Machine-learning estimates for possibly hypothetical materials (not calculations)

We ran ML-r2SCAN on AgK2YF6 (P21/c) and found that its hole mass is 8.6 m_e.
We ran ML-r2SCAN+U on Li2CoF6 (Fm-3m) and found that its hole mass is 5.3 m_e.
When CaGeO2 (R-3m) is calculated with ML-r2SCAN, the hole mass is 0.83 m_e.
We ran ML-r2SCAN+U on PdCr3(PO4)4 (Pm) and found that its hole mass is 4.5 m_e.
We ran ML-r2SCAN+U on MnBr2·2H2O (C2/m) and found that its hole mass is 2.36 m_e.
We ran ML-r2SCAN on K3Ca6Ga6SbS18F2 (C2/m) and found that its hole mass is 3.6 m_e.
We ran ML-r2SCAN, averaged at 300 K, over all directions on Ca3In2Si3O12 (Ia-3d) and found that its mean hole mass is 7.4 mₑ.
When Ba2Mo3AsO11 (P4/n) is calculated with ML-r2SCAN+U, the hole mass is 8.6 m_e.
We ran ML-r2SCAN+rVV10 on SiF4·3H2O (P2_1/c) and found that its hole mass is 19.7 m_e.
We ran ML-r2SCAN on Zn8ZrSn15O40 (Cm) and found that its hole mass is 3.5 m_e.
We ran ML-r2SCAN+rVV10 on C26H24MnN6O2S2 (P-1) and found that its hole mass is 20.8 m_e.
We ran ML-r2SCAN+rVV10 on Na2HgF4 (Fd-3m) and found that its hole mass is 5.0 m_e.
We ran ML-r2SCAN+rVV10 on Fr3VAsSe7 (P-1) and found that its hole mass is 6.6 m_e.
When Ba2PI (R-3m) is calculated with ML-r2SCAN+rVV10, the hole mass is 4.7 m_e.
When CuAl3As2Te2 (P-4m2) is calculated with ML-HSE06 + spin-orbit coupling, the hole mass is 0.52 m_e.
When DyAl3Cl12 (P4/m) is calculated with ML-r2SCAN+rVV10, the hole mass is 11.2 m_e.